Machine-learning estimates, not calculations

At the ML-HSE06 hybrid DFT level, Bi on C's site next to Ga on Si's site in 4H-SiC in P63mc shows a complex binding energy (> 0 is attractive) for neutral defects of 3.18 eV.
According to estimated HSE06 hybrid DFT, the complex formed by a Nb substitutional on Hf and a Si substitutional on O in m-HfO$_2$ has a complex binding energy (> 0 is attractive) for (Nb$_{\mathrm{Hf}}$–Si$_{\mathrm{O}}$)$^{•••}$ formed from Nb$_{\mathrm{Hf}}^{•}$ + Si$_{\mathrm{O}}^{••}$ of 0.51 eV.
At the estimated HSE06 hybrid DFT level, the complex formed by a Ba substitutional on Zr and a Sc substitutional on Zr in monoclinic ZrO$_2$ shows a complex binding energy (> 0 is attractive) for (Ba$_{\mathrm{Zr}}$–Sc$_{\mathrm{Zr}}$)′ formed from Ba$_{\mathrm{Zr}}^{×}$ + Sc$_{\mathrm{Zr}}$′ of 0.71 eV.
At the surrogate HSE06 hybrid DFT level, the complex formed by a B substitutional on Ga and a Zr substitutional on Ga in GaN shows a complex binding energy (> 0 is attractive) for (B$_{\mathrm{Ga}}$–Zr$_{\mathrm{Ga}}$)$^{•}$ formed from B$_{\mathrm{Ga}}^{×}$ + Zr$_{\mathrm{Ga}}^{•}$ of 0.16 eV.
At the ML-predicted HSE06 hybrid DFT level, the complex formed by a Be substitutional on Zr and a Ga substitutional on Hf in HfZrO$_4$ in Pc (an ordered alloy) shows a complex binding energy (> 0 is attractive) for (Be$_{\mathrm{Zr}}$–Ga$_{\mathrm{Hf}}$)$^{×}$ formed from Be$_{\mathrm{Zr}}^{•}$ + Ga$_{\mathrm{Hf}}$′ of 1.13 eV.
At the estimated HSE06 hybrid DFT level, Ge on Si's site next to interstitial Cl in diamond cubic Si in Fd-3m shows a complex binding energy (> 0 is attractive) for neutral defects of -0.05 eV.